Machine-learning estimates, not calculations

Q: What does ML-r²SCAN+rVV10 give for orthorhombic Fe3Al2Si4(021)/orthorhombic Ag2SeO4(111) (remark: this method failed a lab check: work of separation)?
A: The ideal work of separation (W_sep) is 2.1 J/m².

Task: estimate the ML-r²SCAN+rVV10 result for chalcopyrite ZnSnSb2(110)/cubic CsBr(110).
Answer: ideal work of separation (W_sep) 0.3 J/m²

Q: What does ML-r²SCAN+rVV10 give for hexagonal Ta5N6(10-10)/orthorhombic Bi2TeO6(010) (remark: this method failed a lab check: work of separation)?
A: The ideal work of separation (W_sep) is 4.5 J/m².

Task: estimate the ML-r²SCAN+rVV10 result for tetragonal Ba2Nb5O9(001)/tetragonal PrOCl(001) (remark: this method failed a lab check: work of separation).
Answer: ideal work of separation (W_sep) 0.8 J/m²

Task: estimate the ML-r²SCAN+rVV10 result for hexagonal FeSn(10-10)/TaN(10-10) [P-62m].
Answer: ideal work of separation (W_sep) 2.9 J/m²

Task: estimate the ML-r²SCAN+rVV10 result for zinc-blende BeTe(110)/InSe(0001) [P63/mmc].
Answer: ideal work of separation (W_sep) 0.2 J/m²

Q: What does ML-r²SCAN+rVV10 give for α-V3S(100)/pyrite-type PdSb2(100)?
A: The ideal work of separation (W_sep) is 2.3 J/m².

Task: estimate the ML-r²SCAN+rVV10 result for TiSi2(001) [Cmcm]/hexagonal Ti(10-11).
Answer: ideal work of separation (W_sep) 4.4 J/m²

Task: estimate the ML-r²SCAN+rVV10 result for rhombohedral SrCN2(01-12)/cubic BN(110).
Answer: ideal work of separation (W_sep) 0.7 J/m²

Task: estimate the ML-r²SCAN+rVV10 result for wurtzite-derived Mg2PN3(100)/orthorhombic PdF4(010).
Answer: ideal work of separation (W_sep) 3 J/m²

Q: What does ML-r²SCAN+rVV10 give for Sb(0001) on MoSi2(101) (molybdenum disilicide structure) (remark: this method has passed no lab check, and failed one on pairs that react)?
A: The separation work is 1.2 J/m².

Q: What does ML-r²SCAN+rVV10 give for pyrochlore Bi2Ir2O7(111)/monoclinic Ir4Si5(100)?
A: The ideal work of separation (W_sep) is 2.4 J/m².

Task: estimate the ML-r²SCAN+rVV10 result for Pm-3m UO3(110) on I-42d CuInSe2(103).
Answer: ideal work of separation (W_sep) 0.7 J/m²

Q: What does ML-r²SCAN+rVV10 give for α-Al(110)/antiperovskite Ti3AlC(110)?
A: The ideal work of separation (W_sep) is 4.4 J/m².

Task: estimate the ML-r²SCAN+rVV10 result for hexagonal Ni3N(0001)/orthorhombic Bi2GeO5(100) (remark: this method failed a lab check: work of separation).
Answer: ideal work of separation (W_sep) 1.8 J/m²

Q: What does ML-r²SCAN+rVV10 give for K(110) on PdCoO2(01−12) (delafossite structure) (remark: this method has passed no lab check, and failed one on pairs that react)?
A: The separation work is 1.2 J/m².